Neural-network predictions for materials that may not exist (not calculations)

- MgP4Ga3 (R-3m): ML-DFT-r2SCAN resistivity–mean free path product (ρλ) 35 ×10⁻¹⁶ Ω m²
- CsCl-type ZrIr: ML-DFT-r2SCAN resistivity–mean free path product (ρλ) 6.2 ×10⁻¹⁶ Ω m²
- LaTiIr4 (F-43m): ML-DFT-r2SCAN resistivity–mean free path product (ρλ) 18 ×10⁻¹⁶ Ω m²
- Ca5Au2Zn (Imm2): ML-DFT-r2SCAN resistivity–mean free path product (ρλ) 23 ×10⁻¹⁶ Ω m²
- CaPt2Al5 (Immm): ML-DFT-r2SCAN resistivity–mean free path product (ρλ) 16 ×10⁻¹⁶ Ω m²
- TaAu3Ag2 (P4/mmm): ML-DFT-r2SCAN resistivity–mean free path product (ρλ) 11 ×10⁻¹⁶ Ω m²
- La3Mg3Ir2 (R-3m): ML-DFT-r2SCAN resistivity–mean free path product (ρλ) 22 ×10⁻¹⁶ Ω m²
- Zn2GaAl (R3m): ML-DFT-r2SCAN resistivity–mean free path product (ρλ) 7 ×10⁻¹⁶ Ω m²
- Bi2Mn2P (I4/mmm): ML-DFT-r2SCAN resistivity–mean free path product (ρλ) 18 ×10⁻¹⁶ Ω m²
- Pt2MgAl2 (P4/mbm): ML-DFT-r2SCAN resistivity–mean free path product (ρλ) 17 ×10⁻¹⁶ Ω m²
- Ag2Pd3Zn (R-3m): ML-DFT-r2SCAN resistivity–mean free path product (ρλ) 13 ×10⁻¹⁶ Ω m²
- Cu2Rh5 (C2/c): ML-DFT-r2SCAN resistivity–mean free path product (ρλ) 11 ×10⁻¹⁶ Ω m²
- Nb12AsPd14Rh5 (P6_3/mcm): ML-DFT-r2SCAN resistivity–mean free path product (ρλ) 24 ×10⁻¹⁶ Ω m²
- ReRuOsB6 (Amm2): ML-DFT-r2SCAN resistivity–mean free path product (ρλ) 16 ×10⁻¹⁶ Ω m²
- CaY2Zn (P4mm): ML-DFT-r2SCAN resistivity–mean free path product (ρλ) 29 ×10⁻¹⁶ Ω m²
- BaAgInIr2 (I4mm): ML-DFT-r2SCAN resistivity–mean free path product (ρλ) 26 ×10⁻¹⁶ Ω m²